Surrogate-model predictions

surrogate HSE06 gives the Mn-Ta pair (MnZr–TaZr) in monoclinic HZO (space group #7) (an ordered alloy) an E<sub>b</sub> ((Mn<sub>Zr</sub>-Ta<sub>Zr</sub>)′ formed from Mn<sub>Zr</sub>′′ + Ta<sub>Zr</sub><sup>•</sup>, energy released on pairing) of 0.48 eV.

ML-estimated HSE06 predicts that S on C's site next to Sn on C's site in 4H-SiC (space group P63mc) has an E<sub>b</sub> ((S<sub>C</sub>-Sn<sub>C</sub>)<sup>×</sup> formed from S<sub>C</sub><sup>×</sup> + Sn<sub>C</sub><sup>×</sup>, energy released on pairing) of 0.06 eV.

surrogate HSE06 gives Mn migration by the vacancy mechanism in Ge (space group Fd-3m) (diamond-cubic, on Ge's site, paired with a vacancy of Ge, charge -1) a migration barrier of 1.05 eV.

ML-estimated HSE06 gives the Ag-C pair (AgIn–CP) in zinc-blende indium phosphide an E<sub>b</sub> (neutral pair from neutral constituents, energy released on pairing) of 0.34 eV.

ML-estimated HSE06 gives Ge on W's site next to W on Se's site in 2H-WSe2 (space group P63/mmc) an E<sub>b</sub> ((Ge<sub>W</sub>-W<sub>Se</sub>)′ formed from Ge<sub>W</sub>′ + W<sub>Se</sub><sup>×</sup>, energy released on pairing) of 0.21 eV.

ML-estimated HSE06 predicts that the Mn-H pair (Mn<sub>Al</sub>–H<sub>i</sub>) in wurtzite aluminum nitride has an E<sub>b</sub> ((Mn<sub>Al</sub>-H<sub>i</sub>)′′ formed from Mn<sub>Al</sub>′ + H<sub>i</sub>′, energy released on pairing) of -0.38 eV.

ML-HSE06 predicts that the Nb-S pair (NbSi–SO) in α-quartz silica (space group #154) has an E<sub>b</sub> (E<sub>F</sub> at the VBM, energy released on pairing) of -0.16 eV.

surrogate HSE06 gives Fe on Ga's site next to interstitial N in beta-Ga2O3 (space group C2/m) an E<sub>b</sub> ((Fe<sub>Ga</sub>-N<sub>i</sub>)<sup>•••</sup> formed from Fe<sub>Ga</sub><sup>•</sup> + N<sub>i</sub><sup>••</sup>, energy released on pairing) of -0.49 eV.

ML-predicted HSE06 gives the B-F pair (B<sub>Hf</sub>–F<sub>i</sub>) in monoclinic hafnia (remark: shallow levels aren't counted) a (0/−) CTL above the VBM of 1.82 eV.

ML-HSE06 predicts that the In-Na pair (In<sub>B</sub>–Na<sub>i</sub>) in hexagonal boron nitride has an E<sub>b</sub> (neutral pair from neutral constituents, energy released on pairing) of 1.93 eV.

ML-estimated HSE06 gives C on O's site next to C on Sn's site in rutile SnO2 (space group P42/mnm) (remark: shallow levels aren't counted) a (2+/0) CTL above the VBM of 2.8 eV.

surrogate HSE06 predicts that the Mg-Si pair (MgGe–SiGe) in rutile germania has an E<sub>b</sub> ((Mg<sub>Ge</sub>-Si<sub>Ge</sub>)′′ formed from Mg<sub>Ge</sub>′′ + Si<sub>Ge</sub><sup>×</sup>, energy released on pairing) of 0.11 eV.

ML-estimated HSE06 predicts that the Nb-S pair (NbGa–SN) in wurtzite gallium nitride (space group #186) (remark: shallow levels aren't counted) has a (3+/2+) CTL below the CBM of 1.85 eV.

ML-estimated HSE06 predicts that Cl on O's site next to interstitial Mn in bixbyite In2O3 (space group Ia-3) has an E<sub>b</sub> (neutral pair from neutral constituents, energy released on pairing) of -0.05 eV.

surrogate HSE06 predicts that the Be-vacancy pair (BeSi–VO) in sinoite (disilicon dinitride oxide) has an E<sub>b</sub> ((Be<sub>Si</sub>-V<sub>O</sub>)<sup>•</sup> formed from Be<sub>Si</sub>′ + V<sub>O</sub><sup>••</sup>, energy released on pairing) of 3.25 eV.

ML-estimated HSE06 gives the Li-Y pair (LiIn–YIn) in CuAu-I ordered InGaAs<sub>2</sub> (an ordered alloy) an E<sub>b</sub> (E<sub>F</sub> at midgap, energy released on pairing) of 0.01 eV.